| compound | method | remark | work per unit area to separate the interface into two free surfaces [J/m²] |
|---|---|---|---|
| P63/mmc Zr(10-10) on P42/mnm RuO2(110), fit 3 | ML-r2SCAN+rVV10 | this method failed a lab check | 6.50 |
| film of Ta3Al2C (100) on Ca4As2O (001) | ML-r2SCAN+rVV10 | this method failed a lab check | 1.80 |
| film of Pt3Ge2 (100) on AlGaN2 (100) [wurtzite (11-20)], fit 2 | ML-r2SCAN+rVV10 | this method failed a lab check | 2.23 |
| film of KLuS2 (0001) on Mg2Ge (110) | ML-r2SCAN+rVV10 | this method failed a lab check | 0.23 |